Estimates, from a fitted model

> what's the room-temperature ML-estimated band gap of TlCdAsS3?
2.46 electron volts
Here, KLaZrO4 (P4/nmm, No. 129) has an ML-estimated band gap of 5.26 eV.
Table 1. Selected properties of CaGaBiO4. ML-estimated high-frequency dielectric constant: 4.1
Right, the ML-estimated formation enthalpy of O13Ru2Sb4 is -1.42 eV/atom.
A: TmInO3 has an ML-estimated bulk modulus of 200 GPa.
CeC6 has an ML-estimated bulk modulus B of approximately 190 gigapascals.
Among its properties, NbSnPd has an ML-estimated lattice thermal conductivity of 1.56 W/(m K).
For Zr3Cs2AgF12: ML-estimated band gap ≈ 2.7 eV